# Estimates from a network trained on simulations for real and hypothetical materials

* BaBrCl (P4/nmm): ML-r2SCAN+rVV10 and r2SCAN electron polaron binding energy 83 meV
* orthorhombic K2MgGe2O6 (C222_1): ML-r2SCAN electron polaron binding energy 143 meV
* SrHfSi3O9 (P-6c2): ML-r2SCAN electron polaron binding energy 176 meV
* rhombohedral BeIn4P4S (R3m): ML-r2SCAN+rVV10 and r2SCAN electron polaron binding energy 9 meV
* monoclinic K5TaO5 (C2/c): ML-r2SCAN electron polaron binding energy 147 meV
* tetragonal Mg3Sc2O6 (I4/mmm): ML-r2SCAN electron polaron binding energy 237 meV
* orthorhombic NaGe3As3 (Pmc2_1): ML-r2SCAN electron polaron binding energy 7 meV
* orthorhombic Cs3InAs2 (Pbca): ML-r2SCAN electron polaron binding energy 12 meV
* orthorhombic Y2Pd2O5 (Pmn2_1): ML-r2SCAN electron polaron binding energy 122 meV
* monoclinic Cu4CaO5 (C2/m): ML-r2SCAN electron polaron binding energy 112 meV
* rhombohedral CdIn4P4O (R3m): ML-r2SCAN+rVV10 and r2SCAN electron polaron binding energy 8 meV
* triclinic SrCa3Si2S5O3 (P-1): ML-r2SCAN electron polaron binding energy 130 meV
* rhombohedral AgPaO3 (R3c): ML-r2SCAN electron polaron binding energy 259 meV
* rhombohedral BaSrTb4Se4S4 (R-3m): ML-r2SCAN electron polaron binding energy 55 meV
* rhombohedral MgSc2ZrO6 (R3): ML-r2SCAN electron polaron binding energy 403 meV
* orthorhombic Ni4As2O9 (Pbam): ML-r2SCAN electron polaron binding energy 86 meV
* monoclinic Ni2Te3O8 (C2/c): ML-r2SCAN electron polaron binding energy 229 meV
* Sn2Bi2O5 (Pc): ML-r2SCAN electron polaron binding energy 75 meV
* triclinic Ca4ZnAl2Si3O14 (P1): ML-r2SCAN electron polaron binding energy 171 meV
* rhombohedral BaSrBiTaO6 (R3): ML-r2SCAN electron polaron binding energy 165 meV
* BaCaRuSbO6 (R3): ML-r2SCAN electron polaron binding energy 168 meV
* Li8SiO6 (P63cm): ML-r2SCAN electron polaron binding energy 213 meV
* cubic SrPt3Cl2F15 (Fm-3m): ML-r2SCAN electron polaron binding energy 116 meV
* SbO2(OH) (P21/c): ML-r2SCAN electron polaron binding energy 112 meV